Rough figures, taken from calculations and perturbed at random

[approximate HSE] BN [F-43m], S_N-V_N complex (remark: S_N–v_N(0) can rearrange into a lower defect; S_N–v_N(-2) can rearrange into a lower defect; S_N–v_N(-2) has rearranged away from the named sites; S_N–v_N can rearrange into a lower defect): charge-state transition level (0/-2) referenced to the VBM = 5.3 eV